Estimated by a model fitted to DFT

With ML-estimated r²SCAN+rVV10, we obtain for Pm-3n Nb3Te(100) on R-3m BaTiF6(10-10) (remark: this method failed a lab check: work of separation) a work of separation of 0.77 J/m².
Calculations on the hexagonal TaS2(0001)/orthorhombic PdS2(001) interface with ML-estimated r²SCAN+rVV10 (remark: this method failed a lab check: work of separation) yield a work of separation of 0.37 J/m².
Calculations on Fm-3m K2O(111) on P-3m1 Ag2BaS2(10-11) with ML-estimated r²SCAN+rVV10 yield a work of separation of 0.63 J/m².
With ML-estimated r²SCAN+rVV10, we obtain for the cubic TiRe(100)/cubic RuAl(110) interface a work of separation of 4.94 J/m².
Calculations on the trigonal TiTe2(0001)/cubic VRh3(100) interface with ML-estimated r²SCAN+rVV10 yield a work of separation of 1.99 J/m².
With ML-estimated r²SCAN+rVV10, we obtain for the trigonal CaSb2O6(10-11)/orthorhombic CsO(011) interface a work of separation of 0.51 J/m².
Calculations on the cubic Ag(111)/cubic YPt3(111) interface with ML-estimated r²SCAN+rVV10 yield a work of separation of 2.77 J/m².
With ML-estimated r²SCAN+rVV10, we obtain for the cubic ErAs(100)/tetragonal CaHBr(001) interface (remark: this method failed a lab check: work of separation) a work of separation of 0.31 J/m².